Neural-network predictions for known or invented materials (not calculations)

ML-r2SCAN gives tetragonal Nb2Ga5Cu9Ni12 (P-42m) a direction-averaged coefficient of linear thermal expansion (CLTE) at 300 K of 12.3 ×10⁻⁶ K⁻¹.
ML-r2SCAN predicts that tetragonal Ta3Se4 (I4/m) has a direction-averaged coefficient of linear thermal expansion (CLTE) at 300 K of 9.0 ×10⁻⁶ K⁻¹.
ML-r2SCAN, quasi-harmonic to first order gives monoclinic Sr3SnO4 (Cm) an average linear CTE at 300 K (r2SCAN) of 12.2 ×10⁻⁶ K⁻¹.
ML-r2SCAN, quasi-harmonic to first order gives rhombohedral Y4Zr3B3N7 (R3m) an average linear CTE at 300 K (r2SCAN) of 6.5 ×10⁻⁶ K⁻¹.
ML-r2SCAN predicts that La5Ta3Sn3N5 (C2/m) has a direction-averaged coefficient of linear thermal expansion (CLTE) at 300 K of 8.2 ×10⁻⁶ K⁻¹.
ML-r2SCAN, quasi-harmonic to first order gives trigonal Hf7ZrP4Se4N4 (P-3m1) an average linear CTE at 300 K (r2SCAN) of 8.8 ×10⁻⁶ K⁻¹.
ML-r2SCAN, quasi-harmonic to first order gives orthorhombic Sr3CaMg3ZnGe6 (Cmmm) an average linear CTE at 300 K (r2SCAN) of 16.4 ×10⁻⁶ K⁻¹.
ML-r2SCAN gives hexagonal Zr5Al3C (P63/mcm) a direction-averaged coefficient of linear thermal expansion (CLTE) at 300 K of 7.5 ×10⁻⁶ K⁻¹.
ML-r2SCAN, quasi-harmonic to first order gives monoclinic Li4Zr13Sc12Sb12N14 (Cm) an average linear CTE at 300 K (r2SCAN) of 9.6 ×10⁻⁶ K⁻¹.
ML-r2SCAN gives cubic FeNi (Pm-3m) a direction-averaged coefficient of linear thermal expansion (CLTE) at 300 K of 11.3 ×10⁻⁶ K⁻¹.
ML-r2SCAN, quasi-harmonic to first order predicts that cubic MgZr3N4 (Pm-3m) has an average linear CTE at 300 K (r2SCAN) of 7.1 ×10⁻⁶ K⁻¹.
ML-r2SCAN predicts that rhombohedral Zr4C3N (R-3m) has a direction-averaged coefficient of linear thermal expansion (CLTE) at 300 K of 6.0 ×10⁻⁶ K⁻¹.